A machine-learned model estimated all of the following values to approximate the stated functional; they are not calculations or measurements. Some random noise has been added.

The surrogate HSE06 value of the trap binding energy (last interstitial only, all species neutral, positive if trapped) for a single S interstitial added to the vacancy-centred SbV cluster in elemental silicon is 4.2 eV.
In this work, the interstitial binding energy (relative to the existing neutral cluster and a distant neutral interstitial, positive if bound) for the vacancy-dopant cluster PV in α-germanium after capturing the Pt interstitial at the surrogate HSE06 level is 3.9 eV.
The binding energy of the complex for neutral pair from neutral constituents (positive means attraction) that surrogate HSE06 assigns to the Cu–vacancy complex (Cu_i–V_Ge) in germanium is 2.9 eV.
If surrogate HSE06 is used for the As$_{Si}$–Zr$_{Si}$ center in diamond cubic Si, the resulting binding energy E$_{b}$ (neutral pair from neutral constituents, positive = bound) is about 0.6 eV.
For the Ta_Si-Wᵢ associate in Si-I, the surrogate HSE06 complex binding energy (neutral pair from neutral constituents, energy released on pairing) is 1.5 eV.
The table lists the surrogate HSE06 pairing energy for neutral pair from neutral constituents (positive means attraction) for a Mg–O defect pair (Mg_Ge–O_Ge) in α-germanium as 2.91 eV.
With the surrogate HSE06 functional, the binding energy (positive if they attract) (between neutral defects) for Ru on Si's site next to interstitial Zn in diamond cubic Si (Fd-3m) works out to 2.1 eV.
